Machine-learning estimates, not calculations

At the ML-predicted r²SCAN+rVV10 level, cubic SrMg(110)/tetragonal Ta₂Ni(110) shows an ideal work of separation (W_sep) of 2.42 J/m^2.
According to ML-predicted r²SCAN+rVV10, I4/mmm In(110) on P4/mmm MnPt(001) has an ideal work of separation (W_sep) of 2.66 J/m^2.
At the ML-predicted r²SCAN+rVV10 level, rhombohedral barium hexafluorogermanate (112̄0)/TiSi2-type RuAl₂(001) shows an ideal work of separation (W_sep) of 0.52 J/m^2.
According to ML-predicted r²SCAN+rVV10, tetragonal BaNb₄O₆(001)/tetragonal ditantalum silicide (101) has an ideal work of separation (W_sep) of 1.87 J/m^2.
According to ML-predicted r²SCAN+rVV10, orthorhombic platinum digermanide (101)/tetragonal Nb₃B₂(100) has an ideal work of separation (W_sep) of 3.76 J/m^2.
According to ML-predicted r²SCAN+rVV10, hexagonal vanadium aluminum carbide (101̄0)/cubic xenon(100) (remark: this method failed a lab check: work of separation) has an ideal work of separation (W_sep) of 0.15 J/m^2.
According to ML-predicted r²SCAN+rVV10, tetragonal copper dialuminide (110)/cubic scandium trialuminide (110) has an ideal work of separation (W_sep) of 2.69 J/m^2.
At the ML-predicted r²SCAN+rVV10 level, a film of scandium(0001) on brookite-type titanium dioxide (110) (remark: this method failed a lab check: a work of adhesion's change between two substrates) shows a separation work of 3.55 J/m^2.